Surrogate-model predictions

estimated r2SCAN+rVV10 predicts that the La(001)–Ti5Si3(10−10) interface (remark: this method has passed no lab check, and failed one on pairs that react) has a work of separation of 2.42 J/m².
estimated r2SCAN+rVV10 gives cubic Ir(100) covered by cubic LaPd3(100) a work of separation of 4.46 J/m².
estimated r2SCAN+rVV10 predicts that orthorhombic Na2S5(110) covered by orthorhombic FeP2(101) has a work of separation of 0.67 J/m².
estimated r2SCAN+rVV10 predicts that tetragonal InGaSb2(100) [zincblende (110)] covered by orthorhombic ZrGe2(001) (remark: this method failed a lab check: work of separation) has a work of separation of 0.93 J/m².
estimated r2SCAN+rVV10 gives P21212 Pd7Se4(100) on Cmcm ZrGe2(010) a work of separation of 2.95 J/m².
estimated r2SCAN+rVV10 gives Fm-3m ThN(100) on Pbcn V2C(111) a work of separation of 2.67 J/m².
estimated r2SCAN+rVV10 gives F-43m ZnS(110) on Fm-3m SrSe(100) a work of separation of 0.34 J/m².
estimated r2SCAN+rVV10 predicts that orthorhombic TlAgTe(001) covered by cubic CdF2(111) has a work of separation of 0.34 J/m².